Surrogate-model predictions

β-Si3N4, nearest-neighbour pair of a single Cd atom replacing Si and substitutional Ca on the Si site
functional: ML-predicted HSE06
remark: shallow levels aren't counted
+1/0 charge-state transition energy above the VBM: 0.25 eV

4H-SiC, first-neighbour pair formed by the F_i defect and the Mo_C substitutional defect
functional: ML-predicted HSE06
association energy for Mo_C(+1) + F_i(-1) → Mo_C–F_i(0): 1.34 eV

monoclinic HfO2, complex of a single Na atom replacing Hf and the O_i defect at nearest-neighbour separation
functional: ML-HSE06
complex binding energy, Na_Hf(-1) + O_i(0) → Na_Hf–O_i(-1): 1.53 eV

baddeleyite (ZrO2), P-on-Zr substitution in the first coordination shell of one K atom in place of a host Zr atom
functional: ML-estimated HSE06
remark: shallow levels aren't counted
-2/-4 level, VBM-referenced: 4.74 eV